Surrogate-model predictions

Compound	Functional	Remark	Result
Pm-3m TiRu(110) on Fddd TiSi2(010)	ML-r2SCAN+rVV10	-	separation work 3.6 J/m^2
ScS (100)/LaN (100) stack	ML-r2SCAN+rVV10	this method failed a lab check: work of separation	separation work 2.3 J/m^2
P6/mmm YbSi2(11-20) on P63/mcm Zr5Al3C(0001)	ML-r2SCAN+rVV10	-	separation work 2.9 J/m^2
Ir (111)/Nb₂O₅ (100) interface	ML-r2SCAN+rVV10	this method failed a lab check: a work of adhesion's change between two substrates	ideal work of separation (W_sep) 1.3 J/m^2